Estimates for ideal, clean interfaces

{"formula": "Cmcm Hf3AlN(010) on R-3m Al4C3(0001)", "xc": "surrogate r2SCAN+rVV10", "remark": "this method failed a lab check: work of separation", "ideal work of separation (W_sep) [J/m^2]": 2.51}
{"formula": "P63/mmc PtSn(10-10) on P4/mcc NbTe4(100)", "xc": "surrogate r2SCAN+rVV10", "ideal work of separation (W_sep) [J/m^2]": 0.73}
{"formula": "R-3m NaN₃(11-20) with a P4/mmm CoPt(101) overlayer", "xc": "surrogate r2SCAN+rVV10", "remark": "this method failed a lab check: work of separation", "ideal work of separation (W_sep) [J/m^2]": 0.63}
{"formula": "Pcca BiGaO₃(001) with a Pnma NiGe(001) overlayer", "xc": "surrogate r2SCAN+rVV10", "remark": "this method failed a lab check: work of separation", "ideal work of separation (W_sep) [J/m^2]": 1.05}
{"formula": "Cu₃Au(111) on HfSiO₄(100) (zircon structure)", "xc": "surrogate r2SCAN+rVV10", "remark": "this method failed a lab check: a work of adhesion's change between two substrates", "separation work [J/m^2]": 0.77}
{"formula": "Pnma PdGe(101) on P63/mmc LaSeF(10-12)", "xc": "surrogate r2SCAN+rVV10", "remark": "this method failed a lab check: work of separation", "ideal work of separation (W_sep) [J/m^2]": 1.17}
{"formula": "Pm-3m ScPt(111) on Pm-3m LaPd3(100)", "xc": "surrogate r2SCAN+rVV10", "ideal work of separation (W_sep) [J/m^2]": 3.37}
{"formula": "P-421c Pd4Se(100) on F-43m AlP(100)", "xc": "surrogate r2SCAN+rVV10", "remark": "this method failed a lab check: work of separation", "ideal work of separation (W_sep) [J/m^2]": 3.7}
{"formula": "Cmmm BiTi8O7(010) on Fm-3m Ag(111)", "xc": "surrogate r2SCAN+rVV10", "ideal work of separation (W_sep) [J/m^2]": 1.31}
{"formula": "P6₃/m Ca₅P₃O₁₂F(10-11) with a Pbcn Mo₂C(010) overlayer", "xc": "surrogate r2SCAN+rVV10", "remark": "this method failed a lab check: work of separation", "ideal work of separation (W_sep) [J/m^2]": 1.28}
{"formula": "P-6m2 WC(10-10) on F-43m AlP(110)", "xc": "surrogate r2SCAN+rVV10", "remark": "this method failed a lab check: work of separation", "ideal work of separation (W_sep) [J/m^2]": 2.05}
{"formula": "R-3m Ba₃Nb₂O₈(01-12) with a Fddd TiSi₂(111) overlayer", "xc": "surrogate r2SCAN+rVV10", "remark": "this method failed a lab check: work of separation", "ideal work of separation (W_sep) [J/m^2]": 0.76}
{"formula": "P4/mbm Nb₃Si₂(111) with an I4/mmm In(101) overlayer", "xc": "surrogate r2SCAN+rVV10", "ideal work of separation (W_sep) [J/m^2]": 2.5}
{"formula": "P6₃mc BeO(10-10) with a Pnma GeSe(100) overlayer", "xc": "surrogate r2SCAN+rVV10", "ideal work of separation (W_sep) [J/m^2]": 0.38}
{"formula": "R-3m RbNdO₂(0001) with a Pnma BaCO₃(001) overlayer", "xc": "surrogate r2SCAN+rVV10", "ideal work of separation (W_sep) [J/m^2]": 0.69}
{"formula": "Fd-3m MgCu₂(100) with an I4₁md NbP(001) overlayer", "xc": "surrogate r2SCAN+rVV10", "ideal work of separation (W_sep) [J/m^2]": 3.33}
{"formula": "Pm-3m HoRh(100) with an I4/mcm TiSb₂(101) overlayer", "xc": "surrogate r2SCAN+rVV10", "ideal work of separation (W_sep) [J/m^2]": 3.12}
{"formula": "P6₃/mmc NiSb(10-10) with an I4/mmm TaNi₂(110) overlayer", "xc": "surrogate r2SCAN+rVV10", "ideal work of separation (W_sep) [J/m^2]": 2.76}
{"formula": "P6/mmm YCu5(11-21) on P63/mmc MnTe(10-12)", "xc": "surrogate r2SCAN+rVV10", "remark": "this method failed a lab check: work of separation", "ideal work of separation (W_sep) [J/m^2]": 1.67}
{"formula": "Fm-3m CaS(100) with a P4₃2₁2 Cu₂S(101) overlayer", "xc": "surrogate r2SCAN+rVV10", "ideal work of separation (W_sep) [J/m^2]": 0.68}
{"formula": "Fm-3m Rb₂O(110) with a Pn-3m SiC₂N₄(110) overlayer", "xc": "surrogate r2SCAN+rVV10", "ideal work of separation (W_sep) [J/m^2]": 0.86}
{"formula": "Au(001) on Zr-terminated ZrB₂(0001) (aluminium diboride structure)", "xc": "surrogate r2SCAN+rVV10", "remark": "this method has passed no lab check, and failed one on pairs that react", "separation work [J/m^2]": 4.3}
{"formula": "Pmn21 TaIrTe4(001) on I4/mmm WSi2(001)", "xc": "surrogate r2SCAN+rVV10", "ideal work of separation (W_sep) [J/m^2]": 0.82}
{"formula": "P4₂/mnm RuO₂(110) with a R32 Ni₃S₂(10-11) overlayer", "xc": "surrogate r2SCAN+rVV10", "ideal work of separation (W_sep) [J/m^2]": 1.31}
{"formula": "I4/mmm Rb₂CaH₄(001) with an I4/mmm In(101) overlayer", "xc": "surrogate r2SCAN+rVV10", "remark": "this method failed a lab check: work of separation", "ideal work of separation (W_sep) [J/m^2]": 0.45}
{"formula": "Cmc2₁ K₂Se₃(010) with a P2₁/c Pd₇Se₂(10-1) overlayer", "xc": "surrogate r2SCAN+rVV10", "remark": "this method failed a lab check: work of separation", "ideal work of separation (W_sep) [J/m^2]": 1.34}
{"formula": "Im-3m Ta(100) with a Cmcm ZrSi₂(001) overlayer", "xc": "surrogate r2SCAN+rVV10", "ideal work of separation (W_sep) [J/m^2]": 3.95}
{"formula": "P6/mmm ScB₂(11-20) with a Pnma SrRuO₃(010) overlayer", "xc": "surrogate r2SCAN+rVV10", "ideal work of separation (W_sep) [J/m^2]": 3.39}
{"formula": "Pm-3m MgAg(110) with a Fddd TiSi₂(010) overlayer", "xc": "surrogate r2SCAN+rVV10", "ideal work of separation (W_sep) [J/m^2]": 1.94}
{"formula": "Fm-3m LuS(100) with a Fm-3m Ir(100) overlayer", "xc": "surrogate r2SCAN+rVV10", "ideal work of separation (W_sep) [J/m^2]": 4}
{"formula": "P-3m1 SrMg₂As₂(0001) with a P6₃/mmc Ta₂AlC(0001) overlayer", "xc": "surrogate r2SCAN+rVV10", "remark": "this method failed a lab check: work of separation", "ideal work of separation (W_sep) [J/m^2]": 2.14}
{"formula": "P6/mmm VB₂(10-12) with a Cmcm LaRh(001) overlayer", "xc": "surrogate r2SCAN+rVV10", "ideal work of separation (W_sep) [J/m^2]": 2.97}